Estimates, from a fitted model

Under ambient conditions, Sn0.75Pb0.25 has an ML-estimated Debye temperature θ_D of 157 kelvins.

Under ambient conditions, ordered TlS<sub>0.5</sub>Se<sub>0.5</sub> has an ML-estimated Debye temperature θ_D of 135 kelvins.

Under ambient conditions, CaAgPb has an ML-estimated Debye temperature θ_D of 242 kelvins.

Under ambient conditions, YCo<sub>3</sub>SbP<sub>3</sub> has an ML-estimated Debye temperature θ_D of 442 kelvins.